# Surrogate-model predictions for known or invented materials (not first-principles results)

Formula, Space group, Case, Method, Remark, Result
Pd2Y2B2CN, "P4mm, tetragonal", -, ML-r²SCAN, -, plasma frequency 4.43 eV
"KTa0.25Nb0.75O3/PbZr0.25Ti0.75O3 interface, pseudomorphic on PrScO3(001)", -, -, an ML model of a dielectric-dependent hybrid + SOC, this method failed a lab check, electron barrier from the first layer into the second 0.29 eV
Hg0.625Cd0.375Se0.125Te0.875/CdS0.3125Te0.6875 on InSb(001), -, -, ML-HSE06 + SOC, this method failed a lab check, hole barrier from the first layer into the second 0.31 eV
PdWTi2, "P4/mmm, tetragonal", -, ML-r²SCAN, -, shear modulus 59 GPa
MgCaC2O6, "Pmc2_1, orthorhombic", F replacing O, ML-r²SCAN with HSE06 band edges, further charges may be stable, transition level above valence band (+1/0) 3.83 eV
BL YI3, -, -, ML-r²SCAN+rVV10, this method failed a lab check, work of separation 0.171 J/m²
LaLuCuPoO6, P-1, -, ML-r²SCAN+U, without LO-TO splitting, highest zone-center phonon frequency 626 cm-1
Na5B6C2N4, P-3, -, ML-r²SCAN+rVV10, -, formation energy -0.71 eV/atom